ML-r2SCAN gives Rb4TiO4 [P-1] an optical permittivity ε_opt of 2.78.
ML-HSE06 gives Na2BaO2 [Immm] an optical permittivity ε_opt of 3.20.
ML-r2SCAN gives C4H14O6P2Sn [P21/c] a clamped-ion permittivity ε∞ computed with the r2SCAN functional of 2.49.
ML-r2SCAN predicts that LuWO4Cl [P-1] has an optical permittivity ε_opt of 3.41.
ML-r2SCAN predicts that half-Heusler LiGaSi has an optical permittivity ε_opt of 17.1.
ML-HSE06 gives Tb2GdSeO7F [P2/c] an optical permittivity ε_opt of 3.45.
ML-r2SCAN gives BaNd2O4 [Pnma] an optical permittivity ε_opt of 4.18.
ML-r2SCAN gives Sr2YTaO6 [Pc] an optical permittivity ε_opt of 3.99.